a-Y32.2Al3.5Sn3.5O60.7 by ML-r²SCAN+rVV10 (remark: a learned potential made the glass) -> Young's modulus 116 GPa
a-Hf0.52Si0.41Al0.07O1.965 by ML-r²SCAN+rVV10 (remark: a learned potential made the glass) -> Young's modulus 103 GPa
a-Ta0.65Ti0.18Sr0.17O2.155 by ML-r²SCAN+rVV10 (remark: a learned potential made the glass) -> Young's modulus 86 GPa
B19Ni75W6 metallic glass by ML-DFT (r2SCAN) (remark: a learned potential made the glass; the modulus is about 15% above a fully relaxed glass's) -> Young's modulus 141 GPa
a-Fe44Te56 by ML-r²SCAN+rVV10 (remark: a learned potential made the glass) -> Young's modulus 31.0 GPa
amorphous As68Si32 oxide by ML-r²SCAN+rVV10 (remark: a learned potential made the glass) -> Young's modulus 48.0 GPa
a-Ti0.83Hf0.17O2 by ML-r²SCAN+rVV10 (remark: a learned potential made the glass) -> Young's modulus 129 GPa
a-Zr0.6Ge0.31Zn0.09O1.91 by ML-r²SCAN+rVV10 (remark: a learned potential made the glass) -> Young's modulus 113 GPa
amorphous Zr31Ir36Ti25Ta8 by ML-DFT (r2SCAN) (remark: a learned potential made the glass; the modulus is about 15% above a fully relaxed glass's) -> Young's modulus 112 GPa
a-SiAlYOxNy (Si:Al:Y = 71:23:6, O:N = 78:22) by ML-r²SCAN+rVV10 (remark: a learned potential made the glass) -> Young's modulus 115 GPa
a-Si–C–H (70 at.% Si, 16 at.% C and 14 at.% H, density 1.954 g/cm³) by ML-r²SCAN+rVV10 (remark: a learned potential made the glass) -> Young's modulus 83 GPa
a-Nb0.37Hf0.3Y0.26Si0.07O2.055 by ML-r²SCAN+rVV10 (remark: a learned potential made the glass) -> Young's modulus 105 GPa
amorphous Si42Fe24N18B16 oxynitride with 23% N by ML-r²SCAN+rVV10 (remark: a learned potential made the glass) -> Young's modulus 89 GPa
amorphous Sb26Ge8S56Se10 by ML-r²SCAN+rVV10 (remark: a learned potential made the glass) -> Young's modulus 18.2 GPa
Ag27Ge28Sr45 metallic glass by ML-r²SCAN+rVV10 (remark: a learned potential made the glass) -> Young's modulus 34.6 GPa
Ca8Fe11Mn81 metallic glass by ML-DFT (r2SCAN) (remark: a learned potential made the glass; the modulus is about 15% above a fully relaxed glass's) -> Young's modulus 78 GPa
a-Pb2Se8Te90 by ML-r²SCAN+rVV10 (remark: a learned potential made the glass) -> Young's modulus 19.0 GPa
amorphous Sb60As40 by ML-r²SCAN+rVV10 (remark: a learned potential made the glass) -> Young's modulus 32.9 GPa
amorphous Ge20Sn10S70 by ML-r²SCAN+rVV10 (remark: a learned potential made the glass) -> Young's modulus 16.5 GPa
a-Ga23Ge18Se59 by ML-r²SCAN+rVV10 (remark: a learned potential made the glass) -> Young's modulus 30.0 GPa
amorphous Cu52Ti31Si14Sr3 oxide by ML-r²SCAN+rVV10 (remark: a learned potential made the glass) -> Young's modulus 85 GPa
a-B3C93N4 (density 3.268 g/cm³) by ML-r²SCAN+rVV10 (remark: a learned potential made the glass) -> Young's modulus 723 GPa
a-BaAlHfBOxNy (Ba:Al:Hf:B = 60:17:12:11, O:N = 87:13) by ML-r²SCAN+rVV10 (remark: a learned potential made the glass) -> Young's modulus 50.5 GPa
a-Ag11Ge30Te59 by ML-r²SCAN+rVV10 (remark: a learned potential made the glass) -> Young's modulus 28.6 GPa